formula	space group	theory	longitudinal elastic wave velocity (vl) [km/s]
TiCoGe2	#71	ML-r2SCAN meta-GGA	5.93